CaLu<sub>2</sub>Se<sub>4</sub> (space group I4<sub>1</sub>md, No. 109) by ML-r2SCAN shifted to the HSE06 gap → refractive index at 589 nm 2.68
Sr<sub>4</sub>GeSi (space group P4/mmm, No. 123) by ML-r2SCAN shifted to the HSE06 gap → refractive index at 589 nm 3.95
YMoO<sub>5</sub> (space group P2<sub>1</sub>/c, No. 14) by ML-r2SCAN shifted to the HSE06 gap → refractive index at 589 nm 1.97
VCoPO6 (space group C2/m) by ML-r2SCAN+U shifted to the HSE06 gap → refractive index at 589 nm 2.38
SrCaSmBiO<sub>6</sub> (space group P-1, No. 2) by ML-r2SCAN+rVV10 shifted to the HSE06 gap → refractive index at 589 nm 2.06
MnAs<sub>2</sub>O<sub>6</sub> (space group C2/m, No. 12) by ML-r2SCAN+U shifted to the HSE06 gap → refractive index at 589 nm 1.93
AuBSe<sub>2</sub> (space group C2/c, No. 15) by ML-r2SCAN+rVV10 shifted to the HSE06 gap → refractive index at 589 nm 3.00
Ag<sub>2</sub>MgNpF<sub>8</sub> (space group C2, No. 5) by ML-r2SCAN shifted to the HSE06 gap → refractive index at 589 nm 1.63